Estimates, from a fitted model

Table. ML-estimated electron affinity [electron volts].
Rb2Cd2NaBr7 = 2.59
Ga0.94Zn0.06N [P63mc] = 3.69
SnH5CN2F3 = 2.62
Be1.5Sn0.5N2 [P63mc] = 2.76
P2S3 (diphosphorus trisulfide) = 3.58
Te0.84S0.16 = 4.65
AsCsNa2 = 1.37
Na4AlH7 = 0.87
FeCl [Pm-3m] = 3.79
Pd0.06C0.94O2 = 4.61
AgClS2 = 4.06
AsCrSe = 4.53
CsCaI3 (caesium calcium iodide) [Cmcm] = 1.36
Mg0.37Sn1.63N2 [P63mc] = 3.95
AgAlSr2Te4 = 3.35
Ba3P2 (tribarium diphosphide) = 1.91